crystal & symmetry & case & method & remark & result \\
\hline
junction between InSb and In$_{x}$Ga$_{1-x}$As (x = 0.4375), pseudomorphic on InP(001) & - & - & ML-HSE06+SOC & this method failed a lab check & barrier height for holes going from InSb to In$_{0.4375}$Ga$_{0.5625}$As 1.12 eV \\
ZnCdIn$_{2}$Bi$_{2}$Te$_{8}$ & P$\bar{1}$, no. 2 & - & ML-HSE06 with spin-orbit coupling where it matters, averaged at 300 K, over all directions & - & average effective mass of holes with the HSE06 hybrid functional 0.58 m_0 \\
Cs$_{9}$Ga$_{2}$Te$_{3}$As$_{3}$S$_{12}$ & Pnma, no. 62 & (101) slab & ML-r2SCAN meta-GGA & - & E$_{surf}$ 0.18 J/m² \\
AlZrON glass (33.1 at.% Al, 7.3 at.% Zr, 50.7 at.% O and 8.9 at.% N) & - & - & ML-r2SCAN meta-GGA & a learned potential made the glass & ε(0) 11.6 \\
silicon aluminum calcium oxide glass (Al/(Si+Al+Ca) = 0.15, Ca/(Si+Al+Ca) = 0.1) & - & - & ML-r2SCAN+rVV10 & a learned potential made the glass & formation energy E$_{f}$ -3.04 eV per atom \\
Y$_{2}$MoO$_{6}$ (100) [C2/c]/AlP (110) [F$\bar{4}$3m] & - & - & ML-r2SCAN+rVV10 with HSE06 band edges & - & barrier height for holes going from Y$_{2}$MoO$_{6}$ to AlP -1.83 eV \\
AlN (0001) contacted by NiGe & - & - & ML-r2SCAN meta-GGA & - & interface energy 2.17 J/m² \\
BaCa$_{3}$Se$_{2}$S$_{6}$O$_{28}$ & P$\bar{1}$, no. 2 & - & ML-r2SCAN meta-GGA & without LO-TO splitting & highest optical phonon frequency at Γ 1316 cm-1 \\
Au2Ga3 & P4/m & - & ML-r2SCAN meta-GGA & - & shear modulus μ 17.3 GPa \\
1L-HfS$_{2}$ on a HfSiS electrode & - & - & ML-r2SCAN+rVV10 with HSE06 band edges & this method failed a lab check & Schottky barrier height for electrons 0.25 eV \\
amorphous Zr$_{0.7}$P$_{0.3}$O$_{1.84}$N$_{0.2}$ on an InP substrate & - & - & ML-r2SCAN with hybrid band edges & a learned potential made the glass; this method failed a lab check & barrier height for electrons going from InP to Zr$_{0.7}$P$_{0.3}$O$_{1.84}$N$_{0.2}$ 2.54 eV \\
hafnium tantalum lanthanum oxide glass (Ta/(Hf+Ta+La) = 0.24, La/(Hf+Ta+La) = 0.2) & - & - & ML-r2SCAN meta-GGA & a learned potential made the glass & ε(0) 20.3 \\
Zn$_{4}$WO$_{7}$ & P6$_{3}$/m, no. 176 & - & ML-r2SCAN meta-GGA & - & predicted energy band gap 2.59 eV \\
Sc4SiSe2 & Cmcm & (023) surface & ML-r2SCAN meta-GGA & - & E$_{vac}$ − E$_{F}$ 3.16 eV \\
AlRhO3 & R3m & (11-20) surface & ML-r2SCAN meta-GGA & - & E$_{vac}$ − E$_{VBM}$ 5.44 eV \\
1L-GeS on a NiAl (110) electrode & - & - & ML-r2SCAN+rVV10 with HSE06 band edges & this method failed a lab check & Schottky barrier height for electrons 1.15 eV \\